Estimates, from a fitted model

For each compound: ML-estimated band gap E_g [eV]; ML-estimated incompressibility [GPa]; ML-estimated volume per atom [Å³]; ML-estimated total thermal conductivity [W/(cm K)]
Nd0.6La0.4H2ClO2 = 6.11 59 13.07 0.015
BaNaAlS2.9Se0.1 = 3.81 37 25.0 0.010
KGeAgSe3 = 1.90 22 27.7 0.0042
K2Mn3BCl11 = 5.01 18 25.7 0.010
Sr2Cr0.96Re1.04O6 = 0.14 180 11.99 0.039
MnOPY = 0.88 90 15.94 0.047
Mg5Se8Te6Zn9 = 2.70 53 26.1 0.027
Lu0.4Sr0.6B6 = 0.72 170 9.67 0.26
CsAu0.9Al0.1I3 = 1.16 13 42.3 0.0039
Al0.03In0.97P = 1.44 70 25.2 0.23
Be3EuP3 = 0.92 73 16.11 0.072
monoclinic O4SiTi (space group No. 14) = 4.01 110 12.20 0.058
BaLi2O7Sb2 = 3.75 90 12.45 0.024
HoNbS0.05O3.95 = 4.66 180 12.30 0.026
orthorhombic GdNdO3 (space group No. 62) = 5.36 140 14.93 0.021
Ba2S2Se2Si = 3.38 35 28.2 0.009
Sr1.2Cd1.8GeSb2Se8 = 1.45 34 27.1 0.0041
Ga2SeS2 = 2.77 42 23.2 0.024
Eu2MnGe2S5.7N0.3O = 2.34 52 22.5 0.014
KMg0.75Zn0.25As (space group P63/mmc) = 1.34 32 26.8 0.024
La0.78Cr1.22Se3 = 0.70 77 22.2 0.014
BiGaSe3 = 1.26 33 27.2 0.0075
GeNiS3 = 1.55 35 18.95 0.051
Ag2CdO2 = 1.74 90 14.94 0.019
CCl2Eu2 = 0.94 31 25.2 0.020
H2O5Rh0.8Sr3V1.2 = 1.54 90 12.88 0.017
BiI0.1Br0.9 = 0.31 19 34.6 0.0054
MgS4Y2 = 3.31 70 24.2 0.034
Cl2La3LiS4 = 3.09 58 23.6 0.013
Cs3Mo2NaO10Te = 3.68 31 18.68 0.008
hexagonal Ga4Si3 (space group No. 176) = 0.82 72 19.52 0.048
CoFeO6Te = 1.93 200 10.42 0.09